These calculated values have been blurred a little, so none is exact.

The short answer is that the approximate DFT-r2SCAN migration barrier in all three dimensions for As migration by the interstitial mechanism in ZnTe (F-43m, zinc-blende, charge +1) is 0.49 eV.
We report the approximate DFT-r2SCAN migration barrier in all three dimensions for the P–vacancy pair moving on the As sublattice in zinc-blende AlAs (q=-1) as 2.33 eV.
With approximate DFT-r2SCAN, the migration barrier in all three dimensions for the Hf–vacancy pair moving on the Y sublattice in bixbyite Y2O3 (q=-2) is about 3.35 eV.
Checked the approximate DFT-r2SCAN migration barrier in all three dimensions for the Re–vacancy pair moving on the Mo sublattice in bcc Mo and got 1.82 eV.
The approximate DFT-r2SCAN functional places the migration barrier in all three dimensions for Si migration by the vacancy mechanism in Ir (Fm-3m, fcc, on Ir's site, paired with a vacancy of Ir) at about 1.6 eV.
The predicted migration barrier in all three dimensions for the F–vacancy pair moving on the O sublattice in rock-salt MgO (q=+1) (remark: At the highest saddle the closed shell isn't the lowest electronic state), using approximate DFT-r2SCAN, is 4.61 eV.
Note on diffusion of interstitial Cl in anatase TiO2 (q=+1): migration energy in the (0 0 1) plane with approximate DFT-HSE06 is 0.6 eV.
Result for Ca migration by the vacancy mechanism in ZnS (F-43m, zinc-blende, on Zn's site, paired with a vacancy of Zn, charge -2) (remark: The r2SCAN search in 216 sites also met a path whose top is at only about 1.3 eV), approximate DFT-HSE06 level, migration barrier in all three dimensions: 1.57 eV.
For the migration barrier in all three dimensions of diffusion of interstitial Cu in monoclinic ZrO2 (q=+2, unpaired electrons: 1), approximate DFT-r2SCAN yields about 2.76 eV.
What does approximate DFT-r2SCAN give for the migration energy in the (0 0 1) plane of diffusion of interstitial Au in wurtzite BeO (q=+1)? about 1.69 eV.
Turning to diffusion of interstitial Ga in fluorite-type CaF2 (q=+3) (remark: r2SCAN's barrier changed by -0.60 eV from the smaller supercell to the larger, so it may not be converged in the cell's size), the approximate DFT-r2SCAN migration barrier in all three dimensions amounts to 1.40 eV.
Approximate DFT-r2SCAN puts the migration barrier in all three dimensions for the N–vacancy pair moving on the C sublattice in diamond-cubic C (q=-1, unpaired electrons: 2) (remark: If the spin changes on the way, to 0 unpaired electrons, the barrier in r2SCAN could be as low as 5.76 eV; If the spin changes on the way, to 0 unpaired electrons, the barrier in HSE06 could be as low as 6.05 eV, or lower if opposite spins part) at 6.38 eV.
Turning to diffusion of interstitial In in zinc-blende AlAs (q=+3), the approximate DFT-r2SCAN migration barrier in all three dimensions amounts to 1.7 eV.
Result for diffusion of interstitial Ga in hexagonal La2O3 (q=+1), approximate DFT-r2SCAN level, migration energy in the (0 0 1) plane: 1.8 eV.
